## LaAg2Si2 (space group I4/mmm)
ML-DFT (r2SCAN) results
reflectivity (450 nm): 47.0 %

## rubidium strontium iodide (RbSrI₃) (space group Pnma)
ML-r²SCAN+rVV10 results
minimum lattice thermal conductivity κ_min: 0.215 W/m-K

## GeCu₃Au₃ (space group R3̄)
ML-DFT (r2SCAN) results
unscreened Drude ħω_p: 5.37 eV

## Ga₂NiPdPt₂WN₅ (space group P4/mmm)
ML-DFT (r2SCAN) results
rms band velocity at the Fermi level: 5.26 ×10⁵ m/s

## ScGa3P4 (space group Cm)
ML-DFT (r2SCAN) results
phonon free energy Fph(298 K): 5 meV per atom

## PtAg₂Au₂Zn intermetallic (space group Pmc2₁)
ML-DFT (r2SCAN) results
absorptive part of the interband relative permittivity at 3 eV: 8.5

## PtZn8 (space group I4/mmm)
ML-DFT (r2SCAN) results
remark: probably metallic, and in good metals electrons carry most of the heat
minimum lattice thermal conductivity κ_min: 0.755 W/m-K

## TiAg₉In₂ intermetallic (space group P4/mmm)
ML-DFT (r2SCAN) results
reflection dip wavelength λ_dip: 488 nm

## CaPu2BeBr12 (space group Cc)
ML-r²SCAN+rVV10 shifted to the HSE06 gap results
real part of the refractive index for E ∥ c at 589 nm: 2.08

## erbium vanadium carbide (Er₂VC₂) (space group C2/c)
ML-DFT (r2SCAN) results
shear-wave speed cs: 3.09 km/s

## TiWCu2 (space group P4/mmm)
ML-DFT (r2SCAN) results
spin wave (SW) bandwidth WSW: 371 meV

## Zr₅Cu₄Zn intermetallic (space group Fm3̄m)
ML-DFT (r2SCAN) results
elastic stiffness C44: 45.3 GPa

## WCu12Ca3 (space group P4/mmm)
ML-DFT (r2SCAN) results
imaginary part of the dielectric constant at a wavelength of 633 nm: 14.7

## P4/mbm V3B2(100) on C2/c Nb2O5(100), fit 2
ML-r²SCAN+rVV10 with HSE06 band edges results
remark: this method failed a lab check
p-type barrier height: 3.59 eV

## Ti₃TaPd intermetallic (space group C2/m)
ML-DFT (r2SCAN) results
average interband contribution to Im(ε) in the 800–2500 nm range: 54.7

## BaY₂Zn₂ intermetallic (space group C2/c)
ML-DFT (r2SCAN) results
reflectivity (650 nm): 55.6 %